Calculated results with some random noise added

- monoclinic HfO2, vacancy on the O sublattice and In at a site normally held by Hf side by side: approximate HSE06 binding energy evaluated at the conduction band's bottom 1.57 eV
- Hf0.5Zr0.5O2 in hafnia's polar orthorhombic form, with Hf and Zr in alternate (001) planes, Ga on Hf's site next to a vacancy of O: approximate HSE06 pair binding energy at total charge -2 1.19 eV
- SnO in P4/nmm, S migration by the vacancy mechanism, tetragonal, on O's site, paired with a vacancy of O, charge 0: approximate r2SCAN (remark: The lowest form's or the saddle's largest moves, in the smaller cell and then in HSE06, add up to over 0.8 Å, so HSE06's value is less sure) migration barrier (within the (0 0 1) plane) 1.44 eV
- wurtzite AlN in P63mc, Ge on Al's site next to a vacancy of N: approximate HSE06 (remark: Ge_Al–v_N(-4) may not be converged) binding energy (positive if they attract) (Ge_Al(-1) + v_N(-2) + e⁻ → Ge_Al–v_N(-4)) 3.75 eV
- α-Al2O3, Ge_Al substitutional defect and Ca occupying one Al site on neighbouring sites: approximate HSE06 +2/+1 thermodynamic level (from VBM) 0.28 eV
- bixbyite In2O3 in Ia-3, 1NN complex of N on the O sublattice with Sn on the In sublattice: approximate HSE06 charge-conserving binding energy for N_O(+1) + Sn_In(+1) → N_O–Sn_In(+2) -0.22 eV
- rock-salt MgO, N_O-Ti_Mg pair: approximate HSE06 defect-pair binding energy for N_O(-1) + Ti_Mg(+2) → N_O–Ti_Mg(+1) 1.97 eV
- zinc-blende AlAs in F-43m, C occupying one As site paired with C at a site normally held by As at nearest-neighbour distance: approximate HSE06 binding energy (positive if they attract) (between neutral defects) -0.59 eV
- BN in F-43m, interstitial H beside a missing N atom: approximate HSE06 (remark: v_N–H_i(-1) can rearrange into a lower defect; v_N–H_i can rearrange into a lower defect) energy of the 0/-1 transition above the valence band top 5.22 eV
- wurtzite GaN, Cd in place of one Ga atom next to an O_N substitution: approximate HSE06 binding energy when E_F lies at mid-gap 0.9 eV
- ZrSiO4 in I41/amd, nearest-neighbour configuration of F substituting for O and H at an interstitial site: approximate HSE06 Fermi-level-dependent binding energy at the valence band's top -0.44 eV
- zinc-blende ZnSe, -3 state of vacancy-assisted Na on Zn sites (with V_Zn): approximate HSE06 (remark: The guest and the vacancy have formal charges of one sign, so they may repel, and be kept together only by the definition; In r2SCAN a form with the empty site further from the guest, or the host further rearranged, lies up to 0.2 eV below the lowest compact form; The r2SCAN search in 128 sites also met a path whose top is at only about 1.0 eV) diffusion barrier (in all three dimensions) 1.44 eV
- 4H-SiC in P63mc, nearest-neighbor pair of a missing C atom and a N_C substitution: approximate HSE06 complex binding energy for total charge 0 1.13 eV
- cubic Sc2O3 in Ia-3, F occupying one O site in the first coordination shell of the F_O substitutional defect: approximate HSE06 fixed-charge binding energy for F_O(+1) + F_O(+1) → F_O–F_O(+2) 0.28 eV
- Si-I, Zn_Si-Li_i pair: approximate HSE06 complex binding energy for total charge -1 1.1 eV
- zinc-blende GaP in F-43m, tellurium substituting for phosphorus beside nitrogen at a phosphorus site: approximate HSE06 (remark: the host may rearrange around N_P–Te_P(-1)) complex binding energy for total charge -1 0.72 eV
- α-quartz SiO2, 0 state of the C_O-V_O pair, unpaired electrons: 2: approximate HSE06 (remark: The r2SCAN search in the smaller supercell gave a path whose top lies 0.2 eV above this path's highest saddle in that same cell) long-range migration barrier (in all three dimensions) 4.37 eV
- monoclinic ZrO2, Mg_Zr-Sc_Zr pair: approximate HSE06 thermodynamic -1/-3 level above the valence band 1.44 eV
- fcc Pt, interstitial C atoms: approximate r2SCAN activation energy for migration (in all three dimensions) 1.27 eV
- NiSi in Pnma, vacancy-assisted Mn on Ni sites (with V_Ni), orthorhombic: approximate r2SCAN migration barrier (in all three dimensions) 2.71 eV
- Mo in Im-3m, H atom at an interstitial site, bcc: approximate r2SCAN diffusion barrier (in all three dimensions) 0.09 eV
- 2H-WS2, one H atom in an interstitial position and interstitial H on neighbouring sites: approximate HSE06 neutral complex dissociation energy 2.73 eV
- zinc-blende GaAs, Be on the Ga site next to substitutional Se on the As sublattice: approximate HSE06 binding energy when E_F lies at mid-gap 0.85 eV
- SiGe, ordered as zinc blende (the real alloy is random), 0 state of S atom at an interstitial site: approximate r2SCAN (remark: The program warned of excitonic_instability at the lowest form or on the highest hop, so an electronic state may not be the lowest; At the highest saddle the closed shell isn't the lowest electronic state) migration barrier (in all three dimensions) 1.23 eV
- hafnon, HfSiO4, substitutional fluorine on the oxygen sublattice next to lanthanum replacing a hafnium atom: approximate HSE06 charge-neutral pair binding energy 6.46 eV
- hexagonal La2O3 in P-3m1, Hf_La substitution: approximate HSE06 E(+1/-1) − E_VBM 5.41 eV
- beta-Ga2O3 in C2/m, Be_Ga-C_O pair: approximate HSE06 transition level above valence band (+3/+1) 2.58 eV
- zinc-blende CdTe, O_int, q = 0: approximate HSE06 diffusion barrier (in all three dimensions) 0.96 eV
- wurtzite BeO, Be vacancy paired with the O vacancy: approximate HSE06 (remark: v_Be–v_O(-4) is lower with its parts further apart; v_Be–v_O(-4) may not be converged) fixed-charge binding energy for v_Be(-2) + v_O(-2) → v_Be–v_O(-4) -1.72 eV
- diamond, Si interstitial carrying total charge 0, unpaired electrons: 2: approximate r2SCAN (remark: If the spin changes on the way, to 0 unpaired electrons, the barrier in r2SCAN could be as low as 4.75 eV; If the spin changes on the way, to 0 unpaired electrons, the barrier in HSE06 could be as low as 4.83 eV, or lower if opposite spins part) activation energy for migration (in all three dimensions) 6.97 eV
- β-Si3N4, P on Si's site next to a vacancy of N: approximate HSE06 (remark: P_Si–v_N can rearrange into a lower defect) transition level above valence band (0/-3) 4.71 eV
- TiO2 in I41/amd, +4 state of W atom at an interstitial site, anatase: approximate HSE06 migration barrier (in all three dimensions) 2.03 eV